Rough figures, taken from calculations and perturbed at random.

What does approximate r2SCAN give for the transition level (3-/1-) above Ev of a Ge-on-Si substitution neighboring an O-on-N substitution in β-trisilicon tetranitride (No. 176) (remark: the host may rearrange around Ge_Si–O_N(-3); some electrons of Ge_Si–O_N(-3) may be the host's own)? 5.41 eV.
Modelling Ca on Al's site next to Cl on O's site in alpha-Al2O3 (R-3c) with approximate PBE0, one finds that the donor level (0/1+) above Ev is 1.01 eV.
For the transition level (2-/0) above Ev of a Ca-on-La substitution neighboring H at an interstitial site in rhombohedral lanthanum aluminium oxide (No. 167), approximate r2SCAN yields about 3.4 eV.
With the approximate HSE06 functional, the donor level (0/1+) above Ev for Be on Ga's site next to Ga on As's site in zinc-blende GaAs (F-43m) works out to -0.27 eV.
For the double acceptor level (2-/1-) above Ev for Mg on Al's site next to N on O's site in rhombohedral LaAlO3 (R-3c), the approximate r2SCAN value is about 2.42 eV.
With approximate HSE06, the transition level (2-/0) above Ev for interstitial H next to interstitial H in HfSiO4 (I41/amd) is about 5.6 eV.
Approximate PBE0 | a Sn-on-Si substitution neighboring an O vacancy in α-quartz silicon(IV) oxide (No. 154) (remark: Sn_Si–v_O(+2) may not be converged) | transition level (0/2+) above Ev | about 2.1 eV
